Machine-learning estimates, not calculations

* 4H-SiC, nearest-neighbor La_Si–Mg_Si pair: ML-estimated HSE06 (remark: shallow levels aren't counted) ε(2−/−) − E_v 1.41 eV
* HfO2 in P21/c, Cd migration by the interstitial mechanism, monoclinic, charge +2: ML-estimated HSE06 migration barrier 2.55 eV